ML estimates for possibly hypothetical materials (not first-principles results):

When substitutional Pd on the P site (Pd<sub>P</sub>) in orthorhombic InSiP<sub>3</sub> (Pnma, No. 62) (in the growth that favours it most) is calculated with ML-r²SCAN with HSE06 band edges (remark: further charges may be stable), the formation energy with Fermi level in mid gap is 1.8 eV.